Estimates for ideal, clean interfaces

crystal; functional; remark; work of separation [J/m²]
Pnma SrNbO3(010) on Amm2 KNbO3(100); ML-predicted r2SCAN+rVV10; this method failed a lab check: work of separation; 1.3
rock salt-type TaC(110)–V(110) interface; ML-predicted r2SCAN+rVV10; this method has passed no lab check, and failed one on pairs that react; 5.6
I41md NbAs(001) on Pm-3m HoMg(100); ML-predicted r2SCAN+rVV10; -; 3.4
F-43m NiMnSb(100) on I4/mcm Ba3TiS5(001); ML-predicted r2SCAN+rVV10; this method failed a lab check: work of separation; 1.2
MoC(10-11)/hexagonal CdSe(11-20); ML-predicted r2SCAN+rVV10; this method failed a lab check: work of separation; 1.6
Mo-terminated cubic perovskite-type SrMoO₃(001)–NiAl(110) interface; ML-predicted r2SCAN+rVV10; this method has passed no lab check, and failed one on pairs that react; 1.9
Re(10-10)/MoSe₂(0001); ML-predicted r2SCAN+rVV10; this method failed a lab check: work of separation; 1.4
cubic SrZrO₃(110)/HfSe₃(10-1); ML-predicted r2SCAN+rVV10; -; 0.9
Pbcm TlF(001) on Fdd2 PtF4(010); ML-predicted r2SCAN+rVV10; -; 0.7
P63/mmc Mg(10-10) on P-31m Ta2N(0001); ML-predicted r2SCAN+rVV10; -; 3.2
P-3m1 SnS2(0001) on F-43m BP(110); ML-predicted r2SCAN+rVV10; -; 0.3
R-3 Y6WO12(11-20) on Fm-3m CaTe(100); ML-predicted r2SCAN+rVV10; -; 0.9
CuAu(110)/Pt₃Si(10-1); ML-predicted r2SCAN+rVV10; -; 2.8
Tl(10-10)/Gd₃GaO₆(110); ML-predicted r2SCAN+rVV10; this method failed a lab check: work of separation; 0.6
ScTe(10-11)/MgSe(100); ML-predicted r2SCAN+rVV10; this method failed a lab check: work of separation; 0.7
Bi₄Se₃(0001)/Mo(110); ML-predicted r2SCAN+rVV10; -; 2.2